Please note that all values here are machine-learned estimates of the indicated method's results, not actual calculations or measurements. Some random noise has been added.

We report the ML-r2SCAN+rVV10 work of adhesion (energy per area to part the interface into relaxed surfaces, leaving the impurity where the energy is lower) for the In(101)-on-SiO2(101) (α-cristobalite structure) interface carrying F at 1.11 monolayer coverage (remark: this method failed a lab check: a work of adhesion's change between two substrates) as about 0.01 J/m².
For the V(110)/V-ended SrVO3(001) (cubic perovskite structure) interface after the addition of F at 5.1 atoms per nm² (remark: not checked against measurements), the ML-r2SCAN work of separation (relaxed separated slabs minus the joined interface, per unit area, with the impurity on its preferred side) is 1.1 J/m².
With the ML-r2SCAN functional, the segregation energy (final minus initial energy as the dopant leaves the semiconductor interior for the best interface site) for one H atom in an interstitial position placed at the NbGe2-on-SiGe(110) interface (remark: an idealized interface) works out to -1.86 eV.
Checked the ML-HSE06 defect-pair binding energy (all species neutral, positive for attraction) for the nearest-neighbour pair of a substitutional Co atom and Cr at a site normally held by Ge in germanium and got about 1.4 eV.
Note that the ML-r2SCAN+rVV10 relaxed work of separation (cost per unit area of detaching the film, with the impurity on the more favourable face) for Au(111) on TiSi2(010) (C49 structure) with an amount of B equivalent to 0.56 ML where the two meet (remark: this method has passed no lab check, and failed one on pairs that react) is about 1.8 J/m2.
Using ML-r2SCAN, we find that the best-site segregation energy (interface minus semiconductor interior) for Sn at a site normally held by Si at the plane of contact between ScRh3 (relaxed from COD 2310176) and Si(110) (remark: an idealized interface) is -0.66 eV.
[ML-r2SCAN] The segregation energy (energy change on moving the dopant from inside the semiconductor to its most stable interface site) for one Nb atom in an interstitial position where BaGe6 meets Si(110) (remark: an idealized interface) is -1.05 eV.
Evaluating the relaxed separation energy per unit area for the Co(0001)/Ti-ended tetragonal perovskite-type PbTiO3(100) stack with O at 0.08 monolayer coverage between the layers (remark: not checked against measurements) with ML-r2SCAN gives 1.38 J/m2.
Going by ML-r2SCAN+rVV10, the impurity-modified work of separation for the interface between Ir(111) and scheelite-type CaWO4(001) containing a sheet density of 6.1e14 F atoms per cm² (remark: this method failed a lab check: a work of adhesion's change between two substrates) should be 1.39 J/m2.
Evaluating the film-substrate work of separation (including relaxation, with the impurity remaining on the surface where it is more stable) for the interface between Ta(110) and TiN(110) (rock salt structure) containing 3.4 atoms of B per square nanometre (remark: this method has passed no lab check, and failed one on pairs that react) with ML-r2SCAN+rVV10 gives 4.0 J/m2.
Checked the ML-HSE06 interstitial trapping energy (energy before capture minus energy after, neutral charge states throughout) for an extra Mn atom between lattice sites held at a vacancy with one Zn on neighbouring lattice sites in Si and got about 2.67 eV.
We report the ML-r2SCAN+rVV10 relaxed separation energy per unit area for Hf-ended orthorhombic perovskite-type SrHfO3(101) covered first with Al at a dose of 1.1e15 cm^-2 and then with V(110) (remark: this method failed a lab check: a work of adhesion's change between two substrates) as 1.4 J/m2.
The complex binding energy (sum of the two neutral formation energies minus that of the neutral pair) obtained with ML-HSE06 for a single Sb atom replacing O with substitutional Cr on the Ge site as its nearest neighbour in quartz-type GeO2 is 1.2 eV.
[ML-HSE06] The neutral binding energy (referenced to the two isolated neutral defects, positive if pairing is favoured) for a defect pair in SiC (P63mc) with the Te_C substitutional defect next to S substituting for C is about 0.38 eV.
Estimated work of separation for a layer of Ir(001) on a substrate of rutile-type IrO2(110) with N at an areal density of 7.5 nm^-2 sandwiched between them (remark: not checked against measurements) (ML-r2SCAN): 0.7 J/m2.
For germanium containing a single Ni interstitial and the Sb-on-Ge substitution as nearest neighbours, the pair binding energy (energy of the isolated neutral defects minus that of the neutral pair) at the ML-HSE06 level of theory is about 0.3 eV.
Using ML-HSE06, we find that the neutral binding energy (referenced to the two isolated neutral defects, positive if pairing is favoured) for a defect pair in monolayer MoSe2 with one O atom adsorbed on the sheet next to an added Ni atom on top of the layer is about 1.6 eV.
The table lists the ML-HSE06 overall cluster binding energy (all species neutral, positive when more stable than the fully separated parts) for a vacant site bordered by two Ga and two Te in substitutional positions in Ge (Fd-3m) as 6.27 eV.
